Cl on O's site in PbO (Pbcm) was studied in ML-r2SCAN+rVV10 with HSE06 band edges (remark: further charges may be stable), where its charge-state transition level (0/+) referenced to the VBM equals 2.97 eV.